Estimates, from a fitted model

Columns: ML-estimated bandgap [electron volts]; ML-estimated compression modulus [gigapascals]; ML-estimated thermal conductivity [W/(m K)]; ML-estimated tensile modulus [gigapascals]; ML-estimated H_V [gigapascals]
Sn0.9Ge0.1Se: 0.84, 34, 0.9, 43, 0.83
Ag2SiGa2S6: 3.07, 48, 0.63, 56, 3.36
Ba2Ca0.008Zn0.192B2S5.2: 3.46, 33, 1.0, 42, 2.50
SiBiS3: 1.33, 35, 1.1, 43, 1.62
Ba2Sb2Se3O2: 1.74, 35, 0.9, 49, 1.84
Er2Al4CoO10 (space group P21/c): 3.54, 190, 3.8, 260, 12.8
Ni0.97Nb0.03O: 3.72, 190, 19, 220, 6.0
HGa(CAs)4: 2.36, 16, 5.4, 22, 3.71